1. Cu2MnSnS4 (space group I-42m), Ni on Cu's site: ML-DD-RSH-CAM (remark: further charges may be stable) acceptor level (0/-) above E<sub>v</sub> 2.52 eV
2. NaSrYCl<sub>6</sub> (space group P-31c, no. 163): ML-r2SCAN+rVV10 predicted band gap 5.71 eV
3. Ca<sub>3</sub>Lu<sub>2</sub>O<sub>6</sub> (space group Pbam, no. 55): ML-r2SCAN formation energy -3.44 eV per atom
4. a-In<sub>64</sub>C<sub>36</sub> (ρ = 2.482 g/cm³): ML-r2SCAN+rVV10 (remark: a learned potential made the glass) elastic modulus 92 GPa
5. InVO<sub>4</sub> (space group I4<sub>1</sub>/amd, no. 141), Ho-for-In substitution: ML-r2SCAN with HSE06 band edges (remark: further charges may be stable; 4f levels left out) donor level (+/0) above E<sub>v</sub> 0.52 eV
6. BaCaSn (space group Pnma, no. 62), (010) surface: ML-r2SCAN surface energy γ 0.63 J/m²
7. NiCuGeIn (space group R-3m, no. 166), (11-20) surface: an ML model of the study of adsorption in HSE06 (starting from r2SCAN+rVV10's structures) HCOO adsorption energy (HSE06) -1.32 eV
8. Tl (0001) on tugarinovite-structured MoO<sub>2</sub> (−101): ML-r2SCAN+rVV10 (remark: this method failed a lab check) work of separation 0.63 J/m²
9. SrTa<sub>8</sub>Te<sub>7</sub>S<sub>8</sub>O<sub>52</sub> (space group P2<sub>1</sub>, no. 4): ML-r2SCAN hole effective mass 14.9 m0
10. melt-quenched amorphous ZrO<sub>2</sub>-BaO-TiO<sub>2</sub> (molar ratio 51:24:25): ML-r2SCAN (remark: a learned potential made the glass) static relative permittivity 19.7
11. NiTe<sub>2</sub> contact to 1L GeS: ML-r2SCAN+rVV10 with HSE06 band edges (remark: this method failed a lab check) n-type Schottky barrier height 1.35 eV
12. melt-quenched amorphous La<sub>2</sub>O<sub>3</sub>-Nb<sub>2</sub>O<sub>5</sub>-SiO<sub>2</sub> (molar ratio 74.5:14.2:11.3): ML-r2SCAN+rVV10 (remark: a learned potential made the glass) formation energy E<sub>f</sub> -3.57 eV per atom